Estimates, from a fitted model

# ML-estimated refractive index; ML-estimated bulk modulus [GPa]; ML-estimated Debye temperature θ_D [K]; ML-estimated Vickers hardness H_V [GPa]; ML-estimated temperature of fusion [K]
Mg(NaO)2 (#164): 1.64 75 591 3.60 1600
silver mercury bromide (Ag4HgBr6): 2.13 26 111 0.334 610
La2PrS4F: 2.59 76 297 3.00 1900
Zn3Ta6Si4O26: 1.99 160 455 10.9 1700
thulium aluminum garnet (Tm3Al5O12): 1.82 190 636 14.4 2200
SrBr2O6: 1.69 32 257 1.94 780
cerium neodymium oxide (Ce0.8Nd0.2O1.925): 2.32 190 441 8.5 2700
MnH4NO4 (#88): 1.61 27 326 0.81 540
SnS0.24Se1.76: 3.49 34 187 1.59 900
Rb2CuO2: 1.84 36 217 2.25 1100
Cs2Mg2S3O12: 1.55 37 341 3.20 1100
europium hafnium fluoride (EuHfF7): 1.43 45 280 3.99 1200
Cd0.14Mn0.86Te: 3.07 36 172 1.23 1300
ErInGa3PO10: 1.82 150 454 8.7 1800
strontium titanium gold oxide (Sr3Ti5Au2O16): 2.34 140 439 7.7 1700
Ca(NH3)2Cl2: 1.60 26 360 0.98 650
strontium potassium tungsten oxide (Sr2K2W3O12): 1.82 45 273 3.93 1300
Na0.62Rb0.38NO2: 1.45 21 251 0.69 570
KSbS3: 2.34 18 192 0.72 740
CsMgScAlF9: 1.44 67 433 4.26 1200
KH2AuN2: 2.01 20 196 1.26 570
Pb6Re2ON6: 3.41 49 175 3.12 1100
K0.9Rb0.1InS2O8: 1.58 28 322 2.61 1100
Sr2GeH2O5: 1.68 61 378 4.03 1300
barium hafnium zirconium oxide (Ba2HfZrO6): 2.08 160 498 9.5 3000
Sr2Mg7SnF20: 1.44 78 444 3.94 1200
La0.7Sr0.3CoO3: 2.51 150 447 10.1 1800
Na3SeO3N: 1.58 36 335 1.50 950
Ti0.9La0.1O2: 2.46 170 592 8.7 1800
CuBr4N2O2F12: 1.62 12 162 1.05 300
Li2Sr2(SO4)3: 1.58 52 396 2.39 1100
Si3LiGaO8: 1.57 76 547 8.4 1500